Estimates for ideal, clean interfaces

W(111) [Pm-3n] grown on BeS(111)B [F-43m] / ML-estimated r2SCAN+rVV10 (remark: this method failed a lab check: work of separation) / work of separation W_sep: 2.87 J m-2